{"formula": "Nb2Te", "sg": "Pbcm", "case": "neutral missing Te atom, Te-rich regime", "xc": "ML-DFT (r2SCAN)", "change in net magnetisation [Bohr magnetons]": 0.00}
{"formula": "Cu3TcTe6Ru5Pt12", "sg": "P2/c", "xc": "ML-DFT (r2SCAN)", "bulk resistivity × electron mean free path [×10⁻¹⁶ Ω m²]": 22.0}